Machine-learning estimates, not calculations

{"compound": "P21/c Co2Al9(001) on I4/mmm SnF4(001)", "method": "surrogate r²SCAN+rVV10", "remark": "this method failed a lab check: work of separation", "separation work [J/m²]": 1.67}
{"compound": "P4/mmm FePt(100) on I4/mcm Mo2B(001)", "method": "surrogate r²SCAN+rVV10", "separation work [J/m²]": 5.13}
{"compound": "LaH2(110) [Fm-3m]/LaLuO3(100) [Pnma] junction", "method": "surrogate r²SCAN+rVV10", "remark": "this method failed a lab check: work of separation", "separation work [J/m²]": 1.43}
{"compound": "NbPd3(101) [I4/mmm]/Li2S(110) [Fm-3m] junction", "method": "surrogate r²SCAN+rVV10", "remark": "this method failed a lab check: work of separation", "separation work [J/m²]": 1.39}
{"compound": "Fe2B(211) [I4/mcm]/ZnGeP2(110) [I-42d] junction", "method": "surrogate r²SCAN+rVV10", "remark": "this method failed a lab check: work of separation", "separation work [J/m²]": 2.41}
{"compound": "Cd(0001) [P63/mmc]/PrN(100) [Fm-3m] junction", "method": "surrogate r²SCAN+rVV10", "remark": "this method failed a lab check: work of separation", "separation work [J/m²]": 0.87}
{"compound": "YAg(110) [Pm-3m]/TlF(001) [Pbcm] junction", "method": "surrogate r²SCAN+rVV10", "remark": "this method failed a lab check: work of separation", "separation work [J/m²]": 1.9}
{"compound": "VIr3(100) [Pm-3m]/NbP(001) [I41md] junction", "method": "surrogate r²SCAN+rVV10", "separation work [J/m²]": 5.27}
{"compound": "Nb2Se(001) [C2/m]/K2SnCl6(100) [Fm-3m] junction", "method": "surrogate r²SCAN+rVV10", "remark": "this method failed a lab check: work of separation", "separation work [J/m²]": 0.4}
{"compound": "PbZrO3(001) [Pbam]/BaTiO3(010) [Amm2] junction", "method": "surrogate r²SCAN+rVV10", "separation work [J/m²]": 1.28}
{"compound": "Be(10-11) [P63/mmc]/TaSi2(0001) [P6422] junction", "method": "surrogate r²SCAN+rVV10", "separation work [J/m²]": 3.2}
{"compound": "P4/nmm TaMoN(001) on Pnma Ca2Si(100)", "method": "surrogate r²SCAN+rVV10", "remark": "this method failed a lab check: work of separation", "separation work [J/m²]": 0.91}
{"compound": "W(100) [Im-3m]/Ti(10-11) [P63/mmc] junction", "method": "surrogate r²SCAN+rVV10", "separation work [J/m²]": 5.87}
{"compound": "TiSi2(010) [Fddd]/Li(110) [Im-3m] junction", "method": "surrogate r²SCAN+rVV10", "separation work [J/m²]": 1.81}
{"compound": "FeSe2(001) [Pnnm]/TiO2(101) [P42/mnm] junction", "method": "surrogate r²SCAN+rVV10", "separation work [J/m²]": 0.62}
{"compound": "TiAlN2(001) [P4/mmm] [rock salt (100)]/Ge(100) [Fd-3m] junction", "method": "surrogate r²SCAN+rVV10", "remark": "this method failed a lab check: work of separation", "separation work [J/m²]": 2.14}
{"compound": "CuAu3(111) [Pm-3m]/NbN(10-11) [P-6m2] junction", "method": "surrogate r²SCAN+rVV10", "separation work [J/m²]": 3.33}
{"compound": "MgS(100) [Fm-3m]/TlCl(110) [Pm-3m] junction", "method": "surrogate r²SCAN+rVV10", "separation work [J/m²]": 0.53}
{"compound": "Sr(001) in contact with C(110) (diamond structure)", "method": "surrogate r²SCAN+rVV10", "remark": "this method failed its lab check", "ideal work of separation (W_sep) [J/m²]": 2.23}
{"compound": "ZrPtGe(001) [Pnma]/WSe2(0001) [P63/mmc] junction", "method": "surrogate r²SCAN+rVV10", "remark": "this method failed a lab check: work of separation", "separation work [J/m²]": 0.64}
{"compound": "In(001) [I4/mmm]/TiAl3(001) [I4/mmm] junction", "method": "surrogate r²SCAN+rVV10", "separation work [J/m²]": 2.23}
{"compound": "WB(001) [I41/amd]/AlN(10-10) [P63mc] junction", "method": "surrogate r²SCAN+rVV10", "remark": "this method failed a lab check: work of separation", "separation work [J/m²]": 2.3}
{"compound": "Co(10-11) [P63/mmc]/NbP(101) [I41md] junction", "method": "surrogate r²SCAN+rVV10", "separation work [J/m²]": 3.84}
{"compound": "KF(100) [Fm-3m]/SrTa2O6(001) [Pnma] junction", "method": "surrogate r²SCAN+rVV10", "separation work [J/m²]": 0.79}